Properties predicted by machine learning for materials that may not exist (not simulated directly)

Task: estimate the ML model of a learned potential result for amorphous Sb18Ge10Se72.
Answer: density 4.6 g/cm³

Q: What does an ML model of a learned potential give for amorphous Ti0.5Si0.5OxNy (N/(N+O) = 0.39)?
A: The density is 3.5 g/cm³.

Task: estimate the ML model of a learned potential result for amorphous Ge13Sb31Te56.
Answer: density 5.9 g/cm³

Task: estimate the ML model of a learned potential result for amorphous Ge94Sc6 oxynitride with 6% N.
Answer: density 3.3 g/cm³

Task: estimate the ML model of a learned potential result for amorphous Ga6Sb11Se46Te37.
Answer: density 5.2 g/cm³

Task: estimate the ML model of a learned potential result for amorphous Al0.36La0.32Si0.32O1.66.
Answer: density 4.0 g/cm³

Task: estimate the ML model of a learned potential result for amorphous Ti0.57Si0.37La0.06OxNy (N/(N+O) = 0.18).
Answer: density 3.8 g/cm³

Task: estimate the ML model of a learned potential result for amorphous As0.2S0.8.
Answer: density 2.4 g/cm³

Q: What does an ML model of a learned potential give for amorphous Si0.53Ta0.47O2.235?
A: The density is 4.4 g/cm³.

Q: What does an ML model of a learned potential give for amorphous Si0.42Al0.42Sr0.16O1.63?
A: The density is 2.8 g/cm³.

Task: estimate the ML model of a learned potential result for amorphous Ge31Se40Te29.
Answer: density 4.6 g/cm³

Task: estimate the ML model of a learned potential result for amorphous La0.53Si0.47O1.735.
Answer: density 4.7 g/cm³

Task: estimate the ML model of a learned potential result for amorphous As21Sb21Te58.
Answer: density 5.8 g/cm³

Q: What does an ML model of a learned potential give for amorphous Ta0.42Si0.35Al0.23OxNy (N/(N+O) = 0.07)?
A: The density is 4.6 g/cm³.

Q: What does an ML model of a learned potential give for amorphous Al61Si34Y5 oxide?
A: The density is 2.8 g/cm³.

Task: estimate the ML model of a learned potential result for amorphous S70Sb25Si5.
Answer: density 3.3 g/cm³

Task: estimate the ML model of a learned potential result for amorphous Ge24Sb13Se11Si11Te41.
Answer: density 5.0 g/cm³

Task: estimate the ML model of a learned potential result for amorphous As20Sb7Se69Si4.
Answer: density 4.3 g/cm³

Q: What does an ML model of a learned potential give for amorphous Al0.59Si0.41OxNy (N/(N+O) = 0.17)?
A: The density is 2.7 g/cm³.

Q: What does an ML model of a learned potential give for amorphous As36S27Te37?
A: The density is 4.5 g/cm³.

Q: What does an ML model of a learned potential give for amorphous Si0.64Y0.27Al0.09OxNy (N/(N+O) = 0.27)?
A: The density is 3.4 g/cm³.

Q: What does an ML model of a learned potential give for amorphous Te0.71Mg0.24Ti0.05OxNy (N/(N+O) = 0.21)?
A: The density is 4.5 g/cm³.

Q: What does an ML model of a learned potential give for amorphous As19Se68Te13?
A: The density is 4.4 g/cm³.

Task: estimate the ML model of a learned potential result for amorphous Ga19S57Se24.
Answer: density 3.1 g/cm³